Machine-learning estimates, not calculations

## I4/m Nb5Te4(100) on P63/mmc Cr2AlC(0001)
ML-r2SCAN+rVV10 results
work of interfacial separation: 1.56 J m-2

## GeO2(10-10) [P3121]/NaCl(110) [Fm-3m]
ML-r2SCAN+rVV10 results
work of interfacial separation: 1.1 J m-2

## YSi2(11-20) [P6/mmm]/Cd(0001) [P63/mmc]
ML-r2SCAN+rVV10 results
work of interfacial separation: 0.98 J m-2

## SrY2O4(100) [Pnma]/SnF3(111) [Fm-3m]
ML-r2SCAN+rVV10 results
work of interfacial separation: 1.07 J m-2

## NiSb(0001) [P63/mmc]/HfSi(001) [Pnma]
ML-r2SCAN+rVV10 results
work of interfacial separation: 4.17 J m-2

## ZrRh3(100) [Pm-3m]/TiSb2(101) [I4/mcm]
ML-r2SCAN+rVV10 results
work of interfacial separation: 3.89 J m-2

## Cmcm HfGe2(021) on P-62m SrAs(10-10)
ML-r2SCAN+rVV10 results
remark: this method failed a lab check: work of separation
work of interfacial separation: 1.22 J m-2

## P42/n Hf3Ge(110) on R-3c IrF3(01-12)
ML-r2SCAN+rVV10 results
remark: this method failed a lab check: work of separation
work of interfacial separation: 4.15 J m-2

## Nb5B6(010) [Cmmm]/KMgF3(110) [Pm-3m]
ML-r2SCAN+rVV10 results
remark: this method failed a lab check: work of separation
work of interfacial separation: 0.93 J m-2

## Fd-3m NdMg2(111) on R-3 Mo3Te4(10-11)
ML-r2SCAN+rVV10 results
work of interfacial separation: 2 J m-2

## HfSi2(010) [Cmcm]/Sr3P2O8(01-12) [R-3m]
ML-r2SCAN+rVV10 results
remark: this method failed a lab check: work of separation
work of interfacial separation: 1.12 J m-2

## Nb5Te4(110) [I4/m]/SnNb2O6(100) [C2/c]
ML-r2SCAN+rVV10 results
remark: this method failed a lab check: work of separation
work of interfacial separation: 0.46 J m-2